compound & symmetry & system & functional & remark & result \\
\hline
triclinic C$_{7}$H$_{14}$BrNO(100) slab & P$\bar{1}$ & - & ML-r2SCAN+rVV10 & - & surface energy γ 0.12 J/m² \\
monoclinic LaTa$_{2}$Ag$_{5}$Sb$_{2}$ & Pm & - & ML-r²SCAN & - & incompressibility 101 GPa \\
trigonal K$_{2}$La$_{4}$O$_{7}$(10$\bar{1}$0) slab & P$\bar{3}$1m & - & ML-r2SCAN+rVV10 & - & valence band maximum below the vacuum level 3.78 eV \\
trigonal Mg$_{2}$Pd$_{3}$Ga & P$\bar{3}$m1 & - & ML-r²SCAN & - & incompressibility 122 GPa \\
tetragonal CdZn$_{3}$O$_{4}$ & I$\bar{4}$2m & $\mathrm{V_{O}}^{0}$, at the O-rich extreme & ML-r²SCAN & - & energy of formation 3.25 eV \\
triclinic Li$_{2}$Sn$_{3}$Si$_{3}$O$_{10}$(10$\bar{1}$) slab & P$\bar{1}$ & - & ML-r²SCAN & - & surface energy γ 0.46 J/m² \\
MgB$_{2}$Se$_{6}$ (2L) & - & - & ML-r2SCAN+rVV10 & this method failed a lab check & work of separation 0.264 J/m² \\
trigonal tin(10$\bar{1}$0) slab & P3$_{1}$21 & - & ML-r2SCAN+rVV10 & - & E$_{vac}$ − E$_{F}$ 4.27 eV \\